Values estimated by a neural network for known or invented materials

With ML-DFT-r2SCAN, we obtain for a (102)-oriented surface of Al2LiN4P (#121) a filled surface states above valence top of 0.9 eV.

Calculations on C14H11LiO4 (P-1) with ML-DFT-r2SCAN yield a r2SCAN gap without the coupling of 3.2 eV.

Calculations on NaLi6La4V8Se24 (P-3m1) with ML-DFT-r2SCAN yield a size of the spin polarisation at Fermi level of 97 %.

With ML-vdW-DF3-opt2, we obtain for AgS35W18 (#156) a density of 7.6 g/cm³.